Estimates, from a fitted model

# ML-estimated thermal conductivity [W m⁻¹ K⁻¹]; ML-estimated melting point [kelvin]; ML-estimated highest phonon frequency [cm⁻¹]
NbMoTe₄ 3.45, 1423, 285
SrCaSb 1.75, 1764, 206
Cu₃NbS₃.₉₁Se₀.₀₉ 3.77, 1414, 432
orthorhombic Ti₄SiTe₄ (No. 55) 1.22, 1545, 374
SrIn2SiSe6 0.58, 1197, 436
Tl₄Cr₁₅BiS₂₆ 1.41, 1507, 404
Cu₂GeTeS₂ 1.78, 981, 370
In₂Se₅ 0.71, 889, 258
YGeSbO₆ 8.5, 1890, 741
Tb2S2O 2.43, 1968, 463
Mn2.9Co0.1Si2Te6 1.63, 1010, 474
InP₀.₉₈As₀.₀₂ 31.9, 1292, 322
Ag₂SiS₃ 0.274, 1025, 580
CoMoP₂SeO₇ 4.07, 1156, 1111
PRbSe2 1.05, 715, 429
Mn0.97Fe0.01Ru0.01Mg0.005CO3 4.59, 1303, 1443
Rb4PbCl6 0.473, 841, 189
SrB2GeS6 1.53, 1105, 778
CuSbOCl₂ 0.86, 677, 645
tetragonal Zr₂Hg₃S₇ (No. 136) 0.97, 1216, 386
Tl₀.₀₆₁₆InCu₀.₈₁₈₄Ag₀.₁Te₂ 1.84, 995, 184
NaAlS2 3.18, 1269, 479
ErSe₂SbO 1.52, 1329, 444
P₂BeSi 65, 1990, 613
ZnNi₃BrO₆F 2.89, 1360, 768
Ca₀.₇₅₄Sr₀.₂₅Ni₀.₉₈₂Fe₀.₀₁₁Mn₀.₀₀₃C₂O₆ 4.00, 1379, 1503
KAsS₂ 1.51, 690, 396
RhSn₃ 11.0, 1136, 209
Rb₂TaAgSe₄ 0.65, 1023, 281
LuTiI₇ 0.66, 749, 238
AgSbO₂ 1.34, 944, 640
CaH₄SeO₆ 1.37, 712, 2499